According to ML-HSE, Ti_Hg in HgBeTe2 (I-42d) (remark: further charges may be stable) has a transition level above valence band (+1/0) of 0.4 eV. According to ML-r²SCAN+rVV10, Fe(110) on Al-ended Ti2AlC(0001) (211 MAX structure) (remark: this method failed a lab check) has a work of separation of 3.9 J/m². According to ML-HSE, the (01-12) surface of MnCN2 (R-3m) (from the bulk band edges) has an ionization potential of 5.4 eV. According to ML-HSE06 + SOC, In0.4375Al0.25Ga0.3125As0.4375Sb0.5625/AlAs0.0625Sb0.9375 on ZnTe(001) (remark: this method failed a lab check) has an electron barrier from the first layer into the second of 0.7 eV. At the ML-HSE level, Si_P in ordered Sr0.5Ca0.5P (P-62m) (remark: further charges may be stable) shows a transition level above valence band (0/-1) of 0.6 eV. According to ML-r²SCAN+rVV10 with HSE06 band edges, monolayer α-In2Se3 (tetrahedral In down) supported on graphite (remark: this method failed a lab check) has an electron barrier of 0.5 eV. According to ML-r²SCAN+rVV10, amorphous In–As–Te (18 at.% In, 25 at.% As and 57 at.% Te) (remark: a learned potential made the glass) has a density of 5.5 g/cm³. According to ML-r²SCAN+rVV10, cubic ZrO2(111) on a Cu(100) substrate, lattice match 3 (remark: this method failed a lab check) has a work of separation of 1.2 J/m².